{"formula": "Y4ZnCdGe4", "sg": "P4/mbm", "xc": "ML-DFT-r2SCAN", "shear elastic modulus [GPa]": 53}
{"formula": "interface between B0.9Zn0.1O1.45 and InP", "xc": "ML-r2SCAN with hybrid band edges", "remark": "a learned potential made the glass; this method failed a lab check", "conduction band offset (barrier for electrons) [eV]": 4.4}
{"formula": "SrFeO(BO3)", "sg": "Pnma", "xc": "ML-r2SCAN+U and HSE06", "εs": 13}
{"formula": "Cr2VO4", "sg": "C2/m", "xc": "ML-DFT-r2SCAN", "shear elastic modulus [GPa]": 95}